{"formula": "BrCs2F3Pd", "sg": "P2, no. 3", "xc": "ML-HSE06", "estimated lowest direct bandgap [eV]": 3.7}